Q: What does ML-r2SCAN+rVV10 with HSE06 band edges give for a Se atom occupying an As lattice site in SrMg2As2 [P-3m1, #164] (defect formation energy minimized over growth conditions) (remark: further charges may be stable)?
A: The formation energy in the 0 charge state with the Fermi level at the valence band maximum is 1.0 eV.

Q: What does ML-r2SCAN with HSE06 band edges give for an Al atom occupying a Mg lattice site in spinel MgSc2S4 (defect formation energy minimized over growth conditions) (remark: further charges may be stable)?
A: The formation energy in the 0 charge state with the Fermi level at the valence band maximum is 0.6 eV.

Q: What does ML-r2SCAN with HSE06 band edges give for a Li atom occupying a Zn lattice site in ordered Mg0.25Zn0.75O [Pmn21, #31] (defect formation energy minimized over growth conditions) (remark: further charges may be stable)?
A: The formation energy in the 0 charge state with the Fermi level at the valence band maximum is 1.7 eV.

Task: estimate the ML-r2SCAN+rVV10 with HSE06 band edges result for a Mn atom occupying a Ga lattice site in ordered In0.875Ga0.125Sb [F-43m, #216] (defect formation energy minimized over growth conditions) (remark: further charges may be stable).
Answer: formation energy in the 0 charge state with the Fermi level at the valence band maximum 0.5 eV

Task: estimate the ML-r2SCAN with HSE06 band edges result for S on F's site in ScF3 [R-3c] (in the growth that favours it most) (remark: further charges may be stable).
Answer: formation energy in the 0 charge state with the Fermi level at the valence band maximum 2.4 eV

Task: estimate the ML-r2SCAN+rVV10 with HSE06 band edges result for Tm on Cd's site in MgCdTe2 [P3m1] (in the growth that favours it most) (remark: further charges may be stable).
Answer: formation energy in the 0 charge state with the Fermi level at the valence band maximum 2.0 eV

Task: estimate the ML-r2SCAN+rVV10 with HSE06 band edges result for a Sr-site vacancy in SrCd4S5 [I-4, #82] (defect formation energy minimized over growth conditions) (remark: further charges may be stable).
Answer: formation energy in the 0 charge state with the Fermi level at the valence band maximum 2.2 eV

Q: What does ML-r2SCAN with HSE06 band edges give for a Pr atom occupying a Mg lattice site in MgBeSn2P4 [I-4, #82] (defect formation energy minimized over growth conditions) (remark: further charges may be stable)?
A: The formation energy in the 0 charge state with the Fermi level at the valence band maximum is 2.9 eV.

Q: What does ML-r2SCAN with HSE06 band edges give for a Cr atom occupying a Sn lattice site in Sr2SnO4 [Cmce, #64] (defect formation energy minimized over growth conditions) (remark: further charges may be stable)?
A: The formation energy in the 0 charge state with the Fermi level at the valence band maximum is 0.3 eV.

Task: estimate the ML-r2SCAN with HSE06 band edges result for Ag on Ac's site in AcOBr [P4/nmm] (in the growth that favours it most) (remark: further charges may be stable).
Answer: formation energy in the 0 charge state with the Fermi level at the valence band maximum 2.7 eV

Q: What does ML-r2SCAN with HSE06 band edges give for a Nb atom occupying a Ti lattice site in Tb2Ti2O5S2 [I4/mmm, #139] (defect formation energy minimized over growth conditions) (remark: further charges may be stable)?
A: The formation energy in the 0 charge state with the Fermi level at the valence band maximum is 1.1 eV.

Q: What does ML-r2SCAN with HSE06 band edges give for a C antisite on the Ga site in MgGa2C2 [P-3m1, #164] (defect formation energy minimized over growth conditions) (remark: further charges may be stable)?
A: The formation energy in the 0 charge state with the Fermi level at the valence band maximum is 3.9 eV.